Estimated by a model fitted to DFT

According to surrogate r²SCAN+rVV10, Zn(0001)/NbC(110) (remark: this method has passed no lab check, and failed one on pairs that react) has a work of separation of 2.6 J/m2.
At the surrogate r²SCAN+rVV10 level, Na(110)/YOF(0001) (remark: this method failed a lab check: a work of adhesion's change between two substrates) shows a work of separation of 0.46 J/m2.
According to surrogate r²SCAN+rVV10, a MgSb2O6(100)/Te2SO7(010) stack has a work of separation of 0.34 J/m2.
According to surrogate r²SCAN+rVV10, a ZrH2(101)/KZnF3(100) stack (remark: this method failed a lab check: work of separation) has a work of separation of 1.19 J/m2.